Formula & Symmetry & System & Method & Remark & Result \\
\hline
digallium trisulfide & #115 & - & ML-HSEsol & - & formation energy per atom -0.77 eV atom⁻¹ \\
P in Cu at 900 K & - & - & ML-DFT (r2SCAN) & - & intergranular segregation free energy -0.83 eV \\
SrPbV$_{2}$O$_{8}$ & #58 & - & ML-r²SCAN+U & - & bulk modulus 60 GPa \\
InP(001) contacted by La$_{5}$Si$_{3}$ & - & - & ML-DFT (r2SCAN) & - & interface energy per unit area -1.54 J m-2 \\
amorphous Cu$_{21}$Se$_{79}$ & - & - & ML-hybrid DFT (HSE06) & a learned potential made the glass & predicted electronic gap not counting tail states 1.97 eV \\
FePS$_{4}$(011) surface & #73 & from the bulk band edges & ML-r²SCAN+rVV10 & - & VBM depth below vacuum 6.29 eV \\
Fr2NbO2F3 & Pnma & - & ML-DFT (r2SCAN) & - & formation energy per atom -3.04 eV atom⁻¹ \\
Ba$_{3}$AlSb$_{3}$ & #64 & Co on the Al site & ML-r²SCAN+rVV10 with HSE06 band edges & further charges may be stable & (+1/0) donor level above the valence band 0.09 eV \\
Sr-ended SrHfO$_{3}$(101)–Pt$_{3}$Sn(111) interface & - & - & ML-r²SCAN+rVV10 with HSE06 band edges & - & barrier height Φ$_{Bn}$ 2.94 eV \\
amorphous Ge$_{62}$Se$_{38}$ & - & - & ML-r²SCAN with HSE06's shift & a learned potential made the glass; this method failed a lab check & predicted Tauc gap 0.55 eV \\
amorphous Y41Si38Co21 oxynitride with 49% N & - & - & ML-r²SCAN+rVV10 & a learned potential made the glass & E$_{form}$ -2.27 eV atom⁻¹ \\
Hg$_{3}$ReI$_{4}$ & #9 & - & ML-r²SCAN+rVV10 & - & shear elastic modulus 4.74 GPa \\
hexagonal K$_{3}$As(0001) on top of tetragonal CaHI(001) & - & - & ML-r²SCAN+rVV10 & this method failed a lab check & work of separation per unit area 0.17 J m-2 \\
orthorhombic SrSn(010) on top of cubic Si(111) & - & - & ML-r²SCAN+rVV10 & this method failed a lab check & work of separation per unit area 1.50 J m-2 \\
Pa$_{3}$Tc$_{2}$RuSn$_{3}$ & #189 & - & ML-DFT (r2SCAN) & - & bulk modulus 149 GPa \\
LaBiZnO4 & P21/c & neutral O vacancy, O-rich & ML-DFT (r2SCAN) & - & formation energy 3.76 eV \\
Ba3AgN (barium silver nitride) & P21/m & - & ML-DFT (r2SCAN) & - & formation energy per atom -0.37 eV atom⁻¹ \\
GaN/In$_{0.1875}$Al$_{0.1875}$Ga$_{0.625}$N on a (0001) AlN substrate & - & - & ML-HSE06 with spin–orbit coupling & this method failed a lab check & band offset CBM(second layer) − CBM(first layer) -0.37 eV \\
Li dissolved in Co (hcp) at 900 K & - & - & ML-DFT (r2SCAN) & - & intergranular segregation free energy -0.19 eV \\
crystalline Ir$_{3}$Zr gate electrode on amorphous HfO$_{2}$ & - & - & ML-DFT (r2SCAN) & a learned potential made the glass & work of adhesion W$_{ad}$ for rigid separation 3.28 J m-2 \\
quartz-type GeO$_{2}$(0001)–CuZn(110) interface & - & - & ML-r²SCAN+rVV10 & this method failed a lab check & interface separation energy 0.34 J m-2 \\
amorphous Ta$_{0.53}$Si$_{0.28}$Nb$_{0.19}$O$_{0.726}$N$_{1.089}$ & - & - & ML-r²SCAN+rVV10 & a learned potential made the glass & E$_{form}$ -1.87 eV atom⁻¹ \\
amorphous Al17Te38Se45 & - & - & ML-r²SCAN+rVV10 & a learned potential made the glass & Young's modulus 20.8 GPa \\
FeC$_{2}$N$_{2}$S$_{2}$ homobilayer & - & - & ML-r²SCAN+rVV10 & this method failed a lab check & separation energy per unit area 0.217 J m-2 \\